Surrogate-model predictions

Calculations on AlP(111)A deposited on Sr2PdO3(101) with surrogate r2SCAN+rVV10 yield a work per unit area to separate the interface into two free surfaces of 1.73 J/m2.
Calculations on Au(111) deposited on NiGe(001) with surrogate r2SCAN+rVV10 yield a work per unit area to separate the interface into two free surfaces of 2.13 J/m2.
With surrogate r2SCAN+rVV10, we obtain for CaCN2(11-20) deposited on RbF(100) a work per unit area to separate the interface into two free surfaces of 0.56 J/m2.
Calculations on Ag(111) on Ni2B(101) with surrogate r2SCAN+rVV10 (remark: this method has passed no lab check, and failed one on pairs that react) yield a reversible work per unit area to separate the interface into two free surfaces of 2.82 J/m2.
Calculations on MgPd(111) deposited on PtSn(10-11) with surrogate r2SCAN+rVV10 yield a work per unit area to separate the interface into two free surfaces of 2.74 J/m2.
With surrogate r2SCAN+rVV10, we obtain for Mo(110) deposited on Ni3C(01-12) a work per unit area to separate the interface into two free surfaces of 5.02 J/m2.
Calculations on TaNi3(010) deposited on GaS(0001) with surrogate r2SCAN+rVV10 (remark: this method failed a lab check: work of separation) yield a work per unit area to separate the interface into two free surfaces of 1.67 J/m2.
Calculations on V3S(110) deposited on tetragonal YSi2(101) with surrogate r2SCAN+rVV10 yield a work per unit area to separate the interface into two free surfaces of 2.41 J/m2.
With surrogate r2SCAN+rVV10, we obtain for Mo(100) deposited on Cr3Si(100) a work per unit area to separate the interface into two free surfaces of 5.62 J/m2.
Calculations on TiGa3(001) deposited on ZrW2(110) with surrogate r2SCAN+rVV10 yield a work per unit area to separate the interface into two free surfaces of 4.02 J/m2.
Calculations on Fd-3m MgAl2O4(100) on Pnma PrScO3(100) with surrogate r2SCAN+rVV10 yield a work per unit area to separate the interface into two free surfaces of 2.35 J/m2.
Calculations on IrO2(100) deposited on TiGa3(101) with surrogate r2SCAN+rVV10 yield a work per unit area to separate the interface into two free surfaces of 4.06 J/m2.
With surrogate r2SCAN+rVV10, we obtain for Hf5Ge3(10-10) deposited on BaTe3(001) (remark: this method failed a lab check: work of separation) a work per unit area to separate the interface into two free surfaces of 2.49 J/m2.
Calculations on P-3m1 SrMg2Sb2(0001) on Cmc21 Mg2PN3(100) with surrogate r2SCAN+rVV10 yield a work per unit area to separate the interface into two free surfaces of 0.89 J/m2.
With surrogate r2SCAN+rVV10, we obtain for TiSi2(021) [Cmcm] deposited on BaMoO3(110) a work per unit area to separate the interface into two free surfaces of 1.39 J/m2.
With surrogate r2SCAN+rVV10, we obtain for Ti5Si4(101) deposited on ScPt(110) a work per unit area to separate the interface into two free surfaces of 2.97 J/m2.